Surrogate-model predictions

[ML-estimated HSE06 hybrid DFT] 3C-SiC in F-43m, B on C's site next to Ga on C's site: binding energy (positive if they attract) (B_C(0) + Ga_C(0) → B_C–Ga_C(0)) = 1.25 eV